Learned estimates of DFT results for known or invented materials (not calculations):

compound  space group  theory  ε_2 at 1.5 eV excluding the intraband (Drude) term
Li4ScSe4  No. 121  ML-DFT-r2SCAN  0.72
Ca2LaY3Ga2  No. 200  ML-DFT-r2SCAN  26.3
YMgSn2  P4/mmm  ML-DFT-r2SCAN  17.8
Mg8TaGa7Ni6Au4  No. 111  ML-DFT-r2SCAN  22.7
Sc3CaAl3Si2  P-62m  ML-DFT-r2SCAN  24.3
SrLa3Bi12Au4  No. 139  ML-r2SCAN+rVV10  27.8
HfZr3Co2  No. 99  ML-DFT-r2SCAN  26.4
Ta2Rh4Zn3  No. 12  ML-DFT-r2SCAN  26.4
VWN2  No. 194  ML-DFT-r2SCAN  18.4
BaAg2In6  P4/mmm  ML-DFT-r2SCAN  35.8
Mg3RhAg2In3  No. 189  ML-DFT-r2SCAN  25.5
Li2Nb6Rh  No. 12  ML-DFT-r2SCAN  35.1
CoZn4  No. 87  ML-r2SCAN+rVV10  34.8
Y4Co7Sn6  No. 229  ML-DFT-r2SCAN  26.7
Fe2RuPt12Rh9  No. 141  ML-DFT-r2SCAN  47.2
SrCu2P4  No. 139  ML-DFT-r2SCAN  8.2
CaNi2Pt10  No. 69  ML-DFT-r2SCAN  34.3
YNiIr2As2  No. 74  ML-DFT-r2SCAN  20.8
Sr2Zn2Ag3As2Pd  No. 99  ML-DFT-r2SCAN  12.7
Ca3Ag3Sn2Bi15  Pm  ML-r2SCAN+rVV10  36.8
Ti5Ir6W  No. 71  ML-DFT-r2SCAN  28.7
PdVSi  No. 129  ML-DFT-r2SCAN  28.1
Nd2Zn6Sn3  No. 189  ML-DFT-r2SCAN  38.3
LiCaYPt  Pm  ML-DFT-r2SCAN  17.6
Zr4IrSi  No. 65  ML-DFT-r2SCAN  30.6
Pd2GeAs  No. 26  ML-DFT-r2SCAN  24.4
ZrIrZn  No. 63  ML-DFT-r2SCAN  16.8
La2Co3AuGe4  No. 115  ML-DFT-r2SCAN  19.8
BaTh2AgBi2As3  No. 107  ML-r2SCAN+rVV10  9.0
LaNi6Mg6  No. 71  ML-DFT-r2SCAN  23.6
AgGa  Pnma  ML-DFT-r2SCAN  40.1
La8RuAu2  No. 12  ML-DFT-r2SCAN  31.5